# Properties predicted by machine learning for possibly hypothetical materials (not simulated directly)

Task: estimate the ML-r2SCAN+rVV10 result for HfSiO4(110) on cubic ZrO2(111) (remark: this method failed a lab check).
Answer: interface separation energy 1.8 J/m^2

Q: What does ML-r2SCAN+rVV10 give for Hg4SiO4 in P42/mmc?
A: The modulus of elasticity in shear is 18 GPa.

Task: estimate the ML-HSE06 hybrid DFT result for monoclinic ordered In0.25Ga0.75P in Cm.
Answer: optical dielectric constant 9

Task: estimate the ML-r2SCAN+rVV10 result for hexagonal Ba1 Pd1 Sc1 Te3 in P63/mmc.
Answer: estimated energy gap 0.0 eV

Q: What does ML-HSE06 + spin-orbit coupling give for Si0.5Ge0.5/Si0.28125Ge0.71875 on GaAs(110) (remark: this method failed a lab check)?
A: The ΔEc (Si0.28125Ge0.71875 relative to Si0.5Ge0.5) is 0.1 eV.

Q: What does ML-r2SCAN meta-GGA give for TlNaSeF6 in P312?
A: The estimated energy gap is 4.2 eV.

Task: estimate the ML-r2SCAN meta-GGA result for trigonal Cu1 Ni1 S4 Y1 in P3m1.
Answer: bulk modulus K 82 GPa

Q: What does ML-r2SCAN with HSE06 band edges give for N at the O position (NO) in tilasite (CaMg(AsO4)F) (remark: further charges may be stable)?
A: The (+/0) charge transition level above the VBM is 1.7 eV.

Task: estimate the ML-r2SCAN+rVV10 result for C8H16N6S2 in C2/c.
Answer: lattice contribution to the thermal conductivity at 300 K (directional average, single isotope per element, r2SCAN + BTE) 1.7 W/(m K)

Q: What does ML-r2SCAN+U give for monoclinic Ca3 O14 Si4 V2 in C2/c?
A: The formation enthalpy is -3.2 eV atom⁻¹.

Q: What does ML-r2SCAN+rVV10 give for NbMn2Te2 in bilayer form (remark: this method failed a lab check)?
A: The separation work is 0.35 J/m^2.

Task: estimate the ML-r2SCAN meta-GGA result for amorphous Ga92Sn3In3Zn2 oxide (remark: a learned potential made the glass).
Answer: εs 11

Q: What does ML-r2SCAN meta-GGA give for Zr6Cu17Al7 in Fm-3m?
A: The intraband plasma frequency is 2.3 eV.

Q: What does ML-r2SCAN+rVV10 give for melt-quenched amorphous Hf-Sr-La-O (cation ratio Hf:Sr:La = 54:34:12) (remark: a learned potential made the glass)?
A: The energy of formation from the elements is -3.6 eV atom⁻¹.

Task: estimate the ML-r2SCAN+rVV10 result for dilute-limit Si incorporation in hexagonal C in P63/mmc.
Answer: heat of solution with respect to the pure elemental solute 4.6 eV

Q: What does ML-r2SCAN+rVV10 give for melt-quenched amorphous Ba-doped Al2O3 (22 cation % Ba) (remark: a learned potential made the glass)?
A: The density ρ is 3.7 g/cm3.